ML-DFT-r2SCAN predicts that InYCa3GeP2 [#38] has a reflectivity at 550 nm of 38 %. ML-DFT-r2SCAN predicts that In2Co2SiIr2Au6 [#2] has a reflectivity at 550 nm of 58 %. ML-DFT-r2SCAN predicts that Sc3Ti2Si4 [#221] has a reflectivity at 550 nm of 49 %. ML-DFT-r2SCAN predicts that Sc6US5 [#225] has a reflectivity at 550 nm of 53 %. ML-DFT-r2SCAN predicts that Sc2Ca6OF [#225] has a reflectivity at 550 nm of 46 %. ML-DFT-r2SCAN gives AuZnAl8Sc5Mg5 [#215] a reflectivity at 550 nm of 60 %. ML-DFT-r2SCAN predicts that SrLaCoNi6Pd3 [Cmc21] has a reflectivity at 550 nm of 58 %. ML-DFT-r2SCAN gives Rh4Ni2Sc2B [#139] a reflectivity at 550 nm of 57 %. ML-DFT-r2SCAN gives Ga4Ag4Mg [#12] a reflectivity at 550 nm of 78 %. ML-DFT-r2SCAN gives Mo4Cr3VTa3 [#107] a reflectivity at 550 nm of 58 %. ML-DFT-r2SCAN gives Sm6Ni14Sn8MoW [P-62m] a reflectivity at 550 nm of 51 %. ML-DFT-r2SCAN gives Al4ThSi14 [#189] a reflectivity at 550 nm of 60 %. ML-DFT-r2SCAN gives CaCr3P2Ir14 [#71] a reflectivity at 550 nm of 62 %. ML-DFT-r2SCAN predicts that CoGdSi3 [#107] has a reflectivity at 550 nm of 55 %. ML-DFT-r2SCAN gives Ba3V5FeGe9Pt3 [#107] a reflectivity at 550 nm of 48 %. ML-DFT-r2SCAN predicts that Hg3Y [#194] has a reflectivity at 550 nm of 64 %. ML-r2SCAN+rVV10 gives Ni2TeSe [Cmmm] a reflectivity at 550 nm of 59 %. ML-DFT-r2SCAN predicts that Ti5TaW4 [P4/mmm] has a reflectivity at 550 nm of 49 %. ML-DFT-r2SCAN predicts that Cr3Er4 [#191] has a reflectivity at 550 nm of 51 %. ML-DFT-r2SCAN gives Cu8NiIr18Pd3Ru6 [P-3m1] a reflectivity at 550 nm of 74 %. ML-DFT-r2SCAN gives Zr3Mg3Sr4Ba [#59] a reflectivity at 550 nm of 58 %. ML-DFT-r2SCAN gives In10Sc2Hf [#63] a reflectivity at 550 nm of 66 %. ML-DFT-r2SCAN predicts that PtEr3Si3 [#2] has a reflectivity at 550 nm of 44 %. ML-r2SCAN+rVV10 predicts that Sr2GeYS4 [#10] has a reflectivity at 550 nm of 20 %. ML-DFT-r2SCAN predicts that Sn2PrFe [#63] has a reflectivity at 550 nm of 50 %. ML-r2SCAN+rVV10 predicts that AgCu2Y2 [#127] has a reflectivity at 550 nm of 52 %. ML-DFT-r2SCAN gives Sn3YLa [#12] a reflectivity at 550 nm of 54 %. ML-DFT-r2SCAN predicts that Zn4PdNiBa2 [#38] has a reflectivity at 550 nm of 55 %. ML-r2SCAN+rVV10 gives TaInO2 [#194] a reflectivity at 550 nm of 59 %. ML-DFT-r2SCAN predicts that Pt2Ni [#63] has a reflectivity at 550 nm of 71 %. ML-DFT-r2SCAN predicts that Au10LaTe [#47] has a reflectivity at 550 nm of 53 %. ML-r2SCAN+rVV10 predicts that Cu2Mg2Ca2Sb2AsP [#59] has a reflectivity at 550 nm of 35 %.